Estimates for ideal, clean interfaces

Q: What does surrogate r2SCAN+rVV10 give for tetragonal FePt(101) with an orthorhombic PdGe(011) overlayer?
A: The W_sep is 2.51 J m-2.

Q: What does surrogate r2SCAN+rVV10 give for Co(0001) on a PbWO4(001) substrate (remark: this method failed a lab check: a work of adhesion's change between two substrates)?
A: The W_sep is 0.88 J m-2.

Task: estimate the surrogate r2SCAN+rVV10 result for trigonal MgI2(0001) with a cubic ZrRu(100) overlayer (remark: this method failed a lab check: work of separation).
Answer: W_sep 0.87 J m-2

Task: estimate the surrogate r2SCAN+rVV10 result for orthorhombic YGe3(010) with a cubic LaPt2(100) overlayer.
Answer: W_sep 2.95 J m-2

Q: What does surrogate r2SCAN+rVV10 give for hexagonal Y5Ge3(10-10) with an orthorhombic Cr3C2(101) overlayer?
A: The W_sep is 3.21 J m-2.

Q: What does surrogate r2SCAN+rVV10 give for Rh(111) on a Ni2Si(100) substrate (remark: this method has passed no lab check, and failed one on pairs that react)?
A: The W_sep is 4.3 J m-2.

Q: What does surrogate r2SCAN+rVV10 give for Pnnm In4Se3(100) on P63mc PbI2(0001) [4H polytype]?
A: The W_sep is 0.22 J m-2.

Task: estimate the surrogate r2SCAN+rVV10 result for P63/mmc Co(10-11) on Pnma ScAlO3(110) (remark: this method failed a lab check: work of separation).
Answer: W_sep 1.62 J m-2

Task: estimate the surrogate r2SCAN+rVV10 result for tetragonal HfO2(001) with a tetragonal InGaSb2(100) [zincblende (110)] overlayer.
Answer: W_sep 0.33 J m-2

Q: What does surrogate r2SCAN+rVV10 give for P4/mmm MnPt(110) on Pm-3m TiRe(110)?
A: The W_sep is 4.54 J m-2.

Task: estimate the surrogate r2SCAN+rVV10 result for tetragonal PbClF(001) with an orthorhombic Ag2SeO4(111) overlayer.
Answer: W_sep 0.41 J m-2

Task: estimate the surrogate r2SCAN+rVV10 result for Mn5Si3-type Y5Si3(0001) with a B2 TiTc(111) overlayer.
Answer: W_sep 3.62 J m-2

Task: estimate the surrogate r2SCAN+rVV10 result for tetragonal BaTiO3(210) with a trigonal Sc2C(0001) overlayer (remark: this method failed a lab check: work of separation).
Answer: W_sep 2.57 J m-2

Q: What does surrogate r2SCAN+rVV10 give for R-3m PdCoO2(0001) on R-3c InF3(11-20) (remark: this method failed a lab check: work of separation)?
A: The W_sep is 1.74 J m-2.

Q: What does surrogate r2SCAN+rVV10 give for rhombohedral Y6WO12(01-12) with a cubic MgAg(100) overlayer (remark: this method failed a lab check: work of separation)?
A: The W_sep is 1.04 J m-2.

Q: What does surrogate r2SCAN+rVV10 give for rhombohedral Ca2PI(10-14) with an orthorhombic SiS2(010) overlayer?
A: The W_sep is 0.23 J m-2.

Q: What does surrogate r2SCAN+rVV10 give for orthorhombic Ru5Si3(100) with a cubic Laves phase ScNi2(111) overlayer?
A: The W_sep is 4.64 J m-2.

Q: What does surrogate r2SCAN+rVV10 give for monoclinic MgV2O6(001) with a tetragonal Sn(110) overlayer (remark: this method failed a lab check: work of separation)?
A: The W_sep is 0.39 J m-2.

Q: What does surrogate r2SCAN+rVV10 give for I4/mcm W5Si3(110) on Pm-3m Ca3PN(110) (remark: this method failed a lab check: work of separation)?
A: The W_sep is 2.03 J m-2.

Q: What does surrogate r2SCAN+rVV10 give for Fm-3m Pt(111) on Pm-3n Mo3Ga(100)?
A: The W_sep is 5.04 J m-2.

Q: What does surrogate r2SCAN+rVV10 give for orthorhombic ZrGeTe4(010) with a tetragonal Cu2S(100) overlayer?
A: The W_sep is 0.68 J m-2.

Task: estimate the surrogate r2SCAN+rVV10 result for tetragonal Ba2OTe(001) with a trigonal TiSe2(0001) overlayer (remark: this method failed a lab check: work of separation).
Answer: W_sep 0.43 J m-2

Q: What does surrogate r2SCAN+rVV10 give for Ba(110) on an α-cristobalite-type SiO2(111) substrate (remark: this method failed a lab check: a work of adhesion's change between two substrates)?
A: The W_sep is 1.52 J m-2.

Task: estimate the surrogate r2SCAN+rVV10 result for P63/mmc Tl(10-11) on P63/mmc YSF(0001) (remark: this method failed a lab check: work of separation).
Answer: W_sep 0.42 J m-2

Task: estimate the surrogate r2SCAN+rVV10 result for Pnma Sb2Se3(101) on R-3m NaInSe2(10-14).
Answer: W_sep 0.29 J m-2

Task: estimate the surrogate r2SCAN+rVV10 result for monoclinic Sr2B2O5(001) with a cubic TiC(100) overlayer (remark: this method failed a lab check: work of separation).
Answer: W_sep 0.71 J m-2

Q: What does surrogate r2SCAN+rVV10 give for W(110) on Mg-ended MgB2(0001) (aluminium diboride structure) (remark: this method has passed no lab check, and failed one on pairs that react)?
A: The W_sep is 3.17 J m-2.

Q: What does surrogate r2SCAN+rVV10 give for Pnnm CrB4(101) on Pm-3m NdCd(100)?
A: The W_sep is 3.79 J m-2.

Task: estimate the surrogate r2SCAN+rVV10 result for anti-PbCl2-type Cs2S(001) with an orthorhombic PdGe(101) overlayer (remark: this method failed a lab check: work of separation).
Answer: W_sep 0.74 J m-2

Task: estimate the surrogate r2SCAN+rVV10 result for cubic HfRu(100) with a cubic BaMoO3(100) overlayer.
Answer: W_sep 3.66 J m-2

Q: What does surrogate r2SCAN+rVV10 give for Pm-3m BaNbO3(110) on C2/c ZrMo2O8(001) (remark: this method failed a lab check: work of separation)?
A: The W_sep is 1.99 J m-2.

Q: What does surrogate r2SCAN+rVV10 give for Pm-3n V3Sn(100) on Pm-3m NbRh3(100)?
A: The W_sep is 4.7 J m-2.